# Surrogate-model predictions for real and hypothetical materials (not first-principles results)

BaCoGe3 (space group I4mm, tetragonal), (001) surface plane by ML-DFT-r2SCAN -> work function Φ 2.81 eV